Machine-learning estimates, not calculations

| Compound | Functional | Work of separation [J/m2] |
|---|---|---|
| Ga (100) deposited on Bi (01$\bar{1}$2) | estimated r2SCAN+rVV10 | 0.8 |